Estimated by a model fitted to DFT

We ran ML-estimated r2SCAN+rVV10 on the R-3m SnSb2Te4(0001)/Fm-3m Rb2TeCl6(100) interface and found that its work of separation is 0.16 J/m².